1. MoRhPt2 (P4/mmm, tetragonal): ML-r2SCAN bulk/shear modulus ratio 2.32
2. TaRh2Ir (P4/mmm, tetragonal): ML-r2SCAN (remark: probably metallic, and in good metals electrons carry most of the heat) amorphous limit of the lattice thermal conductivity 1.17 W/m·K
3. Au5SiBi (P4/mmm, tetragonal): ML-r2SCAN reflectivity at 633 nm 65.3 %
4. Ca6As3I2Br (P-3m1): ML-r2SCAN shifted to the HSE06 gap Δn(λ → ∞) 0.0239